Estimates for ideal, clean interfaces

surrogate r2SCAN+rVV10 predicts that InSb(110)/cubic GaN(100) has a work of separation of 2.09 J/m².
surrogate r2SCAN+rVV10 gives I4/mmm Pa(101) on P63mc InN(11-20) (remark: this method failed a lab check: work of separation) a work of separation of 3.89 J/m².